Task: estimate the ML-r²SCAN+rVV10 result for H$_9$Pt$_{21}$C$_8$N$_{11}$ (space group P$\bar{1}$, triclinic).
Answer: 11 component of the elastic stiffness tensor in Voigt notation 255 GPa

Task: estimate the ML-DFT-r2SCAN result for YCu$_3$S$_4$ (space group Pmn2$_1$, orthorhombic).
Answer: density of states at the Fermi level 0.694 per eV per atom

Task: estimate the ML-DFT-r2SCAN result for Ra$_2$InTaO$_6$ (space group Fm$\bar{3}$m, cubic).
Answer: cohesive energy E$_c$ including the spin-orbit interaction 5.86 eV atom⁻¹

Q: What does ML-DFT-r2SCAN give for Ta$_5$C$_3$N$_3$ (space group C2/m, monoclinic)?
A: The CIE L* is 79.3.